Formula & Method & Remark & Work of separation [J m-2] \\
\hline
bilayer VTcTe4 & ML-r2SCAN+rVV10 & this method failed a lab check & 0.351 \\
bilayer GeBi2Se4 & ML-r2SCAN+rVV10 & this method failed a lab check & 0.302 \\